Estimated by a model fitted to DFT

Task: estimate the surrogate HSE result for a germanium-for-aluminum substitution complexed with a lithium interstitial in α-Al$_{2}$O$_{3}$.
Answer: binding energy (positive if they attract) (Fermi level at the conduction band's bottom) 1.38 eV

Task: estimate the ML-HSE result for a molybdenum-for-gallium substitution complexed with a titanium-for-gallium substitution in β-Ga$_{2}$O$_{3}$ (C2/m).
Answer: binding energy (positive if they attract) (between neutral defects) 0.05 eV

Task: estimate the surrogate HSE result for S on O's site next to Y on Hf's site in monoclinic HfO2 (P21/c).
Answer: binding energy (positive if they attract) (between neutral defects) 1.61 eV

Task: estimate the ML-predicted HSE result for Au on Si's site next to Mg on Si's site in 4H-SiC (P63mc).
Answer: binding energy (positive if they attract) (Au_Si(-2) + Mg_Si(-2) → Au_Si–Mg_Si(-4)) -1.36 eV

Q: What does surrogate HSE give for a vacancy of Hf next to a vacancy of Hf in HfZrO4 (Pc) (an ordered alloy)?
A: The binding energy (positive if they attract) (v_Hf(-1) + v_Hf(-1) → v_Hf–v_Hf(-2)) is 1.42 eV.

Task: estimate the ML-estimated HSE result for F on S's site next to interstitial C in 2H-MoS2 (P63/mmc).
Answer: binding energy (positive if they attract) (between neutral defects) 1.63 eV

Q: What does surrogate HSE give for a rhenium-for-indium substitution complexed with a zirconium-for-zinc substitution in monoclinic InGaZnO$_{4}$ (P2/m) (ordered alloy)?
A: The binding energy (positive if they attract) (Re_In(0) + Zr_Zn(+2) → Re_In–Zr_Zn(+2)) is 0.23 eV.

Task: estimate the ML-estimated HSE result for an arsenic-for-aluminum substitution complexed with a beryllium-for-aluminum substitution in 2H-AlN.
Answer: binding energy (positive if they attract) (between neutral defects) 2.82 eV

Task: estimate the estimated HSE result for a cadmium-for-gallium substitution complexed with a tin-for-gallium substitution in zincblende GaAs (F$\bar{4}$3m).
Answer: binding energy (positive if they attract) (Cd_Ga(-1) + Sn_Ga(+1) → Cd_Ga–Sn_Ga(0)) 0.27 eV

Task: estimate the ML-predicted HSE result for B on Zr's site next to Ta on Zr's site in monoclinic ZrO2 (P21/c).
Answer: binding energy (positive if they attract) (Fermi level at the host's own trapped hole's level) -0.06 eV

Task: estimate the surrogate HSE result for a lanthanum-for-beryllium substitution complexed with a hydrogen interstitial in wurtzite BeO (P6$_{3}$mc).
Answer: binding energy (positive if they attract) (La_Be(+1) + H_i(+1) → La_Be–H_i(+2)) -0.27 eV

Q: What does ML-HSE give for a substitutional titanium impurity complexed with a fluorine interstitial in cubic diamond (C)?
A: The binding energy (positive if they attract) (between neutral defects) is 2.92 eV.

Task: estimate the estimated HSE result for a boron-for-silicon substitution complexed with a vanadium interstitial in alpha-quartz SiO$_{2}$ (P3$_{2}$21).
Answer: binding energy (positive if they attract) (between neutral defects) 5.52 eV

Q: What does surrogate HSE give for a fluorine interstitial complexed with the nitrogen self-interstitial in wurtzite GaN?
A: The binding energy (positive if they attract) (F_i(-1) + N_i(-1) → F_i–N_i(-2)) is 0.16 eV.

Task: estimate the ML-estimated HSE result for the germanium self-interstitial complexed with a hydrogen interstitial in diamond-cubic Ge (Fd$\bar{3}$m).
Answer: binding energy (positive if they attract) (Ge_i(0) + H_i(+1) → Ge_i–H_i(+1)) 1.97 eV

Task: estimate the ML-estimated HSE result for a calcium-for-scandium substitution complexed with a sodium interstitial in C-type Sc$_{2}$O$_{3}$.
Answer: binding energy (positive if they attract) (Ca_Sc(0) + Na_i(+1) → Ca_Sc–Na_i(+1)) 0.17 eV

Q: What does ML-HSE give for Sc on Hf's site next to interstitial Na in HfSiO4 (I41/amd)?
A: The binding energy (positive if they attract) (Sc_Hf(-1) + Na_i(-1) → Sc_Hf–Na_i(-2)) is -0.03 eV.

Task: estimate the ML-estimated HSE result for In on Ge's site next to P on Ge's site in zinc-blende SiGe (F-43m) (an ordered alloy).
Answer: binding energy (positive if they attract) (between neutral defects) 1.5 eV

Task: estimate the ML-HSE result for an indium-for-silicon substitution complexed with a sulfur-for-nitrogen substitution in β-Si$_{3}$N$_{4}$.
Answer: binding energy (positive if they attract) (between neutral defects) 5.08 eV

Q: What does surrogate HSE give for La on In's site next to Si on In's site in bixbyite In2O3 (Ia-3)?
A: The binding energy (positive if they attract) (La_In(0) + Si_In(+1) → La_In–Si_In(+1)) is 0.39 eV.